Machine-learning estimates, not calculations

With estimated HSE06, we obtain for the Fe_Hf substitutional defect and C at a site normally held by O on neighbouring sites in monoclinic HfO2 (P21/c) a stabilization energy of the pair in C_O(-2) + Fe_Hf(-2) → C_O–Fe_Hf(-4) of -1.16 eV.